Al0.9375Ga0.0625As/MgSe on InP(001)
functional: ML-HSE06 with spin–orbit coupling
remark: this method failed a lab check
conduction-band offset (second layer minus the first layer): 0.18 eV

interface of InAs$_{0.25}$P$_{0.75}$ with Al$_{0.125}$Ga$_{0.875}$As$_{0.8125}$Sb$_{0.1875}$ on a (001) GaP$_{0.5}$Sb$_{0.5}$ substrate
functional: ML-HSE06 with spin–orbit coupling
remark: this method failed a lab check
conduction-band offset (second layer minus the first layer): 0.25 eV

Al0.3125Ga0.6875N/Mg0.1875Zn0.8125O on ZnO(0001)
functional: ML-HSE06 with spin–orbit coupling
remark: this method failed a lab check
conduction-band offset (second layer minus the first layer): -0.43 eV

interface of Hg$_{0.4375}$Mg$_{0.5625}$S$_{0.5}$Se$_{0.5}$ with Cd$_{0.5625}$Mg$_{0.4375}$S on a (001) GaAs$_{0.1875}$P$_{0.8125}$ substrate
functional: ML-HSE06 with spin–orbit coupling
remark: this method failed a lab check
conduction-band offset (second layer minus the first layer): 0.51 eV

interface of aluminum phosphide with AlAs$_{0.0625}$Sb$_{0.9375}$ on a (001) InAs substrate
functional: ML-HSE06 with spin–orbit coupling
remark: this method failed a lab check
conduction-band offset (second layer minus the first layer): 0.95 eV

interface of Hg$_{0.25}$Cd$_{0.75}$Te with cadmium telluride on a (001) Zn$_{0.125}$Cd$_{0.875}$Te substrate
functional: ML-HSE06 with spin–orbit coupling
remark: this method failed a lab check
conduction-band offset (second layer minus the first layer): 0.34 eV

interface of Si$_{0.75}$Ge$_{0.21875}$Sn$_{0.03125}$ with Si$_{0.53125}$Ge$_{0.46875}$ on a (001) Ge substrate
functional: ML-HSE06 with spin–orbit coupling
remark: this method failed a lab check
conduction-band offset (second layer minus the first layer): 0.16 eV

In0.6875Al0.3125P/AlAs on Al0.1875Ga0.8125As(001)
functional: ML-HSE06 with spin–orbit coupling
remark: this method failed a lab check
conduction-band offset (second layer minus the first layer): -0.14 eV

interface of Hg$_{0.3125}$Zn$_{0.6875}$Se with Si$_{0.90625}$Ge$_{0.09375}$ on a (110) Ge substrate
functional: ML-HSE06 with spin–orbit coupling
remark: this method failed a lab check
conduction-band offset (second layer minus the first layer): 0.19 eV

interface of Si$_{0.25}$Ge$_{0.75}$ with Zn$_{0.5}$Cd$_{0.5}$S$_{0.9375}$Se$_{0.0625}$ on a (001) Si$_{0.3125}$Ge$_{0.6875}$ substrate
functional: ML-HSE06 with spin–orbit coupling
remark: this method failed a lab check
conduction-band offset (second layer minus the first layer): -0.31 eV

interface of germanium with In$_{0.375}$Al$_{0.625}$As on a (001) InP substrate
functional: ML-HSE06 with spin–orbit coupling
remark: this method failed a lab check
conduction-band offset (second layer minus the first layer): 0.51 eV

Al0.75Ga0.25As0.4375P0.5625/GaAs0.8125P0.0625Sb0.125 on GaAs(001)
functional: ML-HSE06 with spin–orbit coupling
remark: this method failed a lab check
conduction-band offset (second layer minus the first layer): 0.05 eV

interface of In$_{0.5}$Ga$_{0.5}$As$_{0.3125}$P$_{0.6875}$ with Si$_{0.46875}$Ge$_{0.53125}$ on a (001) GaAs$_{0.125}$P$_{0.875}$ substrate
functional: ML-HSE06 with spin–orbit coupling
remark: this method failed a lab check
conduction-band offset (second layer minus the first layer): -0.15 eV

Si0.8125Ge0.1875/Si0.5Ge0.5 on Ge(001)
functional: ML-HSE06 with spin–orbit coupling
remark: this method failed a lab check
conduction-band offset (second layer minus the first layer): 0.29 eV

interface of In$_{0.3125}$Al$_{0.3125}$Ga$_{0.375}$As$_{0.3125}$P$_{0.6875}$ with GaAs$_{0.8125}$P$_{0.1875}$ on a (001) GaAs substrate
functional: ML-HSE06 with spin–orbit coupling
remark: this method failed a lab check
conduction-band offset (second layer minus the first layer): -0.17 eV

interface of In$_{0.1875}$Ga$_{0.8125}$As$_{0.3125}$Sb$_{0.6875}$ with In$_{0.6875}$Ga$_{0.3125}$As$_{0.375}$P$_{0.625}$ on a (001) InP substrate
functional: ML-HSE06 with spin–orbit coupling
remark: this method failed a lab check
conduction-band offset (second layer minus the first layer): -0.28 eV